A fitted model's guesses for real and hypothetical materials (not first-principles results)

ML-r²SCAN+rVV10 predicts that melt-quenched amorphous B23.6Si18.5O29N29 (remark: a learned potential made the glass) has an energy of formation ΔEf of -1.76 eV per atom.